Sc2Te2O in R-3m, tellurium-on-scandium antisite defect (Te_Sc)
functional: ML-HSE06
remark: further charges may be stable
transition level ε(1+/0) measured from the VBM: 0.45 eV

Cu alloyed with Hf (T = 900 K)
functional: ML-r²SCAN
segregation free energy at grain boundaries (ΔF_seg): -0.82 eV

a-La0.68Al0.26Si0.06O1.53
functional: ML-r²SCAN
remark: a learned potential made the glass
predicted band gap including tail states: 4.03 eV

Cu16B16PoS31 in P2
functional: ML-HSEsol
predicted energy gap: 2.36 eV

La4Zr3O12 in P-1
functional: ML-r²SCAN
predicted energy gap: 4.42 eV

BaMgGe2 in Pnma, Ba and Mg on each other's sites, charge: 0
functional: ML-r²SCAN
energy cost of swapping two nearby atoms: 2.41 eV

Ti alloyed with Na (T = 600 K)
functional: ML-r²SCAN
segregation free energy at grain boundaries (ΔF_seg): -0.27 eV

BL NbRuSe4
functional: ML-r2SCAN+rVV10
remark: this method failed a lab check
work of adhesion (W_ad): 0.371 J m⁻²

GaSb/GaAs0.25Sb0.75 on In0.875Al0.125As(001)
functional: ML-HSE06 + SOC
remark: this method failed a lab check
E_v(GaSb) - E_v(GaAs0.25Sb0.75): 0.14 eV

Al2NiTeSe5 in Pnna
functional: ML-r²SCAN
compression modulus: 25.2 GPa

BaCu2O2(001) [I4_1/amd]/MgAl2O4(110) [Fd-3m]
functional: ML-r2SCAN+rVV10 with HSE06 band edges
E_v(BaCu2O2) - E_v(MgAl2O4): 2.60 eV

Mg3ZrS4 in P6_3/mmc, neutral sulfur vacancy (V_S), S-rich
functional: ML-r²SCAN
defect formation energy: 4.61 eV

Sr6ZnSn(BO3)6 in R-3
functional: ML-GW (G0W0 from r2SCAN)
predicted energy gap: 6.95 eV

CaVSiNi5(001) in I4/mmm
functional: ML-RPBE
energy of adsorption of CO (GGA-RPBE): -1.63 eV

InxAl1−xSb (x = 0.125)/InAs1−xPx (x = 0.5625) interface, pseudomorphic on In0.75Al0.25As(001)
functional: ML-HSE06 + SOC
remark: this method failed a lab check
E_c(InAs0.4375P0.5625) - E_c(In0.125Al0.875Sb): -0.92 eV

RaGeO3 in Pm-3m, vacancy-mediated oxygen self-diffusion, ion charge: -2, path: the easiest
functional: ML-r2SCAN on a learned potential's paths
migration energy ΔE_m: 0.92 eV

R-3m CaCN2(01-12) on Ia-3 La2O3(110)
functional: ML-r2SCAN+rVV10 with HSE06 band edges
E_v(CaCN2) - E_v(La2O3): 0.79 eV

In3Ge3Te5 in P1
functional: ML-r2SCAN+rVV10
predicted energy gap: 0.00 eV

Sr2Au2In in C2/c, neutral gold vacancy (V_Au), Au-rich
functional: ML-r²SCAN
defect formation energy: 1.52 eV

Co2Ru3Se8(100) in C2/m
functional: ML-r²SCAN
workfunction: 5.23 eV

NiSc3O6(11-23) in R3, from the bulk band edges
functional: ML-HSE06
ionization energy: 7.04 eV

CsGa3GeSbTeAs3 in Pmn2_1
functional: ML-HSE06
predicted energy gap: 0.84 eV

Zr2Cu contact to GaAs(110)
functional: ML-r2SCAN with HSE06 band edges
remark: this method failed a lab check
electron injection barrier: 0.50 eV

PdSi contact to 6H-SiC(000-1)
functional: ML-r2SCAN with HSE06 band edges
remark: this method failed a lab check
electron injection barrier: 1.49 eV

RbNbO3 (rubidium niobate) in R-3, neutral oxygen vacancy (V_O), O-rich
functional: ML-r²SCAN
defect formation energy: 5.88 eV

Ti3FeO in Cmcm
functional: ML-r²SCAN
compression modulus: 165 GPa

Bi2IrO7 in P4/mmm
functional: ML-r²SCAN
compression modulus: 135 GPa

V2W2O11 in Pnma
functional: ML-r²SCAN
effective mass (holes): 4.5 m_0

β-Al0.5In0.25Ga1.25O3/β-AlGaO3 interface, pseudomorphic on β-AlIn0.5Ga0.5O3(001)
functional: an ML model of a dielectric-dependent hybrid + SOC
remark: this method failed a lab check
E_c(β-AlGaO3) - E_c(β-Al0.5In0.25Ga1.25O3): 0.65 eV

a-In0.96Al0.04O1.5
functional: ML-r2SCAN+rVV10
remark: a learned potential made the glass
mass density: 6.78 g/cm³

Ho2GeTe(100) in I4_1/amd
functional: ML-r²SCAN
E_surf: 0.68 J m⁻²

Y5NbSbSe8(001) in P4/nmm
functional: ML-r2SCAN+rVV10
workfunction: 4.58 eV